Within ML-r²SCAN, As₂Ba₁₁Ni₂P₂ [I4mm] is found to have a √⟨v_F²⟩ of 2.2 ×10⁵ m/s.